{"compound": "Ca2Mn2V2C", "space_group": "P1", "method": "ML-r2SCAN", "magnetic moment per atom [μB/atom]": 0.00}
{"compound": "ScMn2Ge2PPd4", "space_group": "P1", "method": "ML-r2SCAN", "real part of the dielectric constant at a wavelength of 633 nm": 3}
{"compound": "BaY2Ge6", "space_group": "P6/mmm", "method": "ML-r2SCAN", "imaginary part of the dielectric constant due to interband transitions at 1.5 eV": 30}
{"compound": "RbLaCr2O8", "space_group": "C2/m", "method": "ML-r2SCAN", "ionic part of the relative permittivity": 5}
{"compound": "Mg3Ga13As13Se3", "space_group": "Cm", "system": "evaluated at temperature T = 300 K", "method": "ML-r²SCAN+rVV10", "phonon thermal conductivity for a grain size of 100 nm [W m-1 K-1]": 6}
{"compound": "Li2MoO4", "space_group": "C2/m", "system": "at 300 K", "method": "ML-r2SCAN", "percentage of the inverse lifetime of heat-carrying phonons due to four-phonon collisions": 19}
{"compound": "Cu2HgGeS4", "space_group": "I-42m", "system": "copper on the mercury site, growth conditions most conducive to defect formation", "method": "ML-r²SCAN with HSE06 band edges", "remark": "further charges may be stable", "formation energy at the VBM for charge state 0 [eV]": 0.7}
{"compound": "Ba3In3Al", "space_group": "P21", "method": "ML-r2SCAN", "total solar absorptance of an opaque surface [%]": 48}
{"compound": "Ba3ScInS6", "space_group": "R-3c", "system": "evaluated at temperature T = 300 K", "method": "ML-r²SCAN+rVV10", "percentage contribution of tunneling to thermal conductivity": 12}
{"compound": "cubic ZrOS", "system": "zirconium-site vanadium", "method": "ML-HSE06", "remark": "further charges may be stable", "(0/1-) defect level below the bottom of the conduction band [eV]": 2.3}
{"compound": "Sr2SbI", "space_group": "R-3m", "method": "ML-r2SCAN", "ρ_calc [g/cc]": 4.4}
{"compound": "Ba6La9P6S4", "space_group": "R-3m", "method": "ML-r²SCAN+rVV10", "product of resistivity and electron mean free path along the most favourable axis [×10⁻¹⁶ Ω m²]": 40}
{"compound": "BaCaGeSb2", "space_group": "Cmc21", "method": "ML-r²SCAN+rVV10", "VB1–VB2 splitting [eV]": 0.22}
{"compound": "Gd2O2S", "space_group": "P-3m1", "system": "evaluated at temperature T = 300 K", "method": "ML-r2SCAN", "percentage of the inverse lifetime of heat-carrying phonons due to four-phonon collisions": 4.0}
{"compound": "C4H16Cl2CuN4O8", "space_group": "P-1", "method": "ML-r²SCAN+rVV10", "average sound velocity [km s⁻¹]": 2.3}
{"compound": "C7H6B4Zn", "space_group": "C2/c", "method": "ML-r²SCAN+rVV10 shifted to the HSE06 gap", "real refractive index (589 nm)": 2.1}